Predictions of a model fitted to DFT:

CoAl(110) on top of niobium monoxide-structured NbO(110)
functional: ML-r²SCAN+rVV10
remark: this method failed a lab check
separation work: 3.03 J/m^2

Fm-3m PbF2(111) on F-43m ZnS(110)
functional: ML-r²SCAN+rVV10 with HSE06 band edges
valence band offset (PbF2 relative to ZnS): -1.81 eV

Ce2Zn6Ge3 (space group P-62m, #189)
functional: ML-DFT-r2SCAN
formation energy from the elements: -0.47 eV per atom

As3Te2S (space group P-3m1, #164), As and Te on each other's sites, charge: 0
functional: ML-r²SCAN+rVV10
energy cost of swapping two nearby atoms: 0.20 eV